Estimated by a model fitted to DFT

compound  symmetry  case  functional  remark  result
cubic GaAs  -  nearest-neighbor Si_{As}–In_{Ga} pair  estimated HSE06  -  binding energy (energy cost of separating the pair) for In_{Ga}[0] + Si_{As}[-] -> (In_{Ga}–Si_{As})[-] -0.04 eV
bixbyite Y₂O₃  #206  V_{O}-mediated Se_{O} diffusion, q = +2  ML-estimated r²SCAN  -  migration barrier 2.18 eV
hexagonal La2O3  P-3m1  P on O's site next to interstitial F  ML-predicted HSE06  shallow levels aren't counted  transition level (2+/0) above E_v 2.59 eV
zinc-blende InP  -  nearest-neighbor Clᵢ–Cᵢ pair  surrogate HSE06  -  binding energy (energy cost of separating the pair) for Cᵢ[0] + Clᵢ[+] -> (Cᵢ–Clᵢ)[+] 1.28 eV
β-Si3N4  P63/m  Hf on Si's site next to S on N's site  ML-HSE06  -  binding energy (energy cost of separating the pair) for neutral defects 0.91 eV
Si2N2O  Cmc21  As migration by the vacancy mechanism, orthorhombic, on N's site, paired with a vacancy of N, charge +3  surrogate r²SCAN  -  migration barrier 3.64 eV
2H-MoS₂  #194  nearest-neighbor Moᵢ–V_{S} pair  ML-estimated HSE06  shallow levels aren't counted  donor level (+/0) above E_v 0.49 eV
4H-SiC  P63mc  Ge on Si's site next to Zn on Si's site  ML-estimated HSE06  -  binding energy (energy cost of separating the pair) for Fermi level at the conduction band minimum -0.08 eV
wurtzite GaN  -  nearest-neighbor F_{N}–As_{Ga} pair  estimated HSE06  -  binding energy (energy cost of separating the pair) for neutral defects 1.77 eV
alpha-quartz SiO₂  -  nearest-neighbor Sb_{Si}–B_{Si} pair  surrogate HSE06  shallow levels aren't counted  transition level (0/2-) above E_v 5.64 eV
ceria (CeO2)  -  Ca on Ce's site next to Ge on Ce's site  ML-predicted HSE06  shallow levels aren't counted  donor level (+/0) above E_v 0.75 eV
ZrHfO₄  #7  nearest-neighbor Ge_{Zr}–Ga_{Hf} pair, an ordered alloy  ML-estimated HSE06  -  binding energy (energy cost of separating the pair) for Ga_{Hf}[3-] + Ge_{Zr}[2-] -> (Ga_{Hf}–Ge_{Zr})[5-] -0.44 eV